Estimates for ideal, clean interfaces

| crystal | method | remark | work of separation W_sep [J m⁻²] |
|---|---|---|---|
| trirutile MgSb2O6(001) with a hexagonal ZrB2(10-11) overlayer | ML-estimated r2SCAN+rVV10 | this method failed a lab check: work of separation | 4.51 |
| Ca(001) coating on scheelite-type SrMoO4(001) | ML-estimated r2SCAN+rVV10 | this method failed a lab check: a work of adhesion's change between two substrates | 1.06 |
| Mg(0001) on GaPO4(01−12) (berlinite structure) | ML-estimated r2SCAN+rVV10 | this method failed a lab check: a work of adhesion's change between two substrates | 1.52 |
| B3 AlSb(110) with a tetragonal MgH2(110) overlayer | ML-estimated r2SCAN+rVV10 | - | 0.89 |